A C-on-O substitution (CO) in K2Pb(SO4)2 (space group R-3m, rhombohedral) was studied in ML-r²SCAN with HSE06 band edges (remark: further charges may be stable), where its transition level above valence band (0/-1) equals 3.47 eV.

A Ba-on-O substitution (BaO) in ZnSiO3 (space group C2/c, monoclinic) was studied in ML-r²SCAN with HSE06 band edges (remark: further charges may be stable), where its transition level above valence band (0/-1) equals 4.64 eV.

Within ML-r²SCAN with HSE06 band edges, a Si-on-N substitution (SiN) in CaCN2 (space group R-3m, rhombohedral) (remark: further charges may be stable) is found to have a transition level above valence band (0/-1) of 2.77 eV.

Antisite vanadium on the Bi sublattice in BiVO4 (space group I41/amd, tetragonal) was studied in ML-HSE (remark: further charges may be stable), where its transition level above valence band (0/-1) equals 2.85 eV.

A P-on-Se substitution (PSe) in TlPt2Se3 (space group P-3m1, trigonal) was studied in ML-HSE (remark: further charges may be stable), where its transition level above valence band (0/-1) equals 0.44 eV.

Within ML-HSE, interstitial F in CaZrF6 (space group Fm-3m) (remark: further charges may be stable) is found to have a transition level above valence band (0/-1) of 2.47 eV.

Within ML-HSE, Zn on La's site in LaSiBO5 (space group P31) (remark: further charges may be stable) is found to have a transition level above valence band (0/-1) of 0.91 eV.

Within ML-HSE, C on O's site in MgZn7O8 (space group Cm) (remark: further charges may be stable) is found to have a transition level above valence band (0/-1) of 2.34 eV.